# Predictions of a model fitted to DFT for materials that may not exist

At the ML-r2SCAN and r2SCAN+rVV10 level, Ga4 Sb2 Se1 Sn1 (space group I-42m, #121) shows an ε(0) of 17.9.